Machine-learning estimates, not calculations

{"compound": "palladium diarsenide (100) on a scandium(III) telluride (001) substrate", "method": "surrogate r2SCAN+rVV10", "remark": "this method failed a lab check: work of separation", "ideal work of separation (W_sep) [J/m^2]": 0.8}
{"compound": "chromium aluminum carbide (0001) on an AlO2H(100) substrate", "method": "surrogate r2SCAN+rVV10", "remark": "this method failed a lab check: work of separation", "ideal work of separation (W_sep) [J/m^2]": 0.8}
{"compound": "YAg(100) on a gadolinium orthogallate (100) substrate", "method": "surrogate r2SCAN+rVV10", "remark": "this method failed a lab check: work of separation", "ideal work of separation (W_sep) [J/m^2]": 2.5}
{"compound": "gold(100) on a silver bromide (111) substrate", "method": "surrogate r2SCAN+rVV10", "remark": "this method failed a lab check: work of separation", "ideal work of separation (W_sep) [J/m^2]": 1.1}
{"compound": "Pd4Se(100) on an AgScSe2(10-12) substrate", "method": "surrogate r2SCAN+rVV10", "remark": "this method failed a lab check: work of separation", "ideal work of separation (W_sep) [J/m^2]": 1.8}
{"compound": "Y2BiO2(101) on a Cu6Sn5(100) substrate", "method": "surrogate r2SCAN+rVV10", "ideal work of separation (W_sep) [J/m^2]": 1.2}
{"compound": "silver iodide (100) on a Ca4Sb2O(001) substrate", "method": "surrogate r2SCAN+rVV10", "ideal work of separation (W_sep) [J/m^2]": 0.7}
{"compound": "lutetium(10-10) on a zirconium tritelluride (001) substrate", "method": "surrogate r2SCAN+rVV10", "ideal work of separation (W_sep) [J/m^2]": 2.2}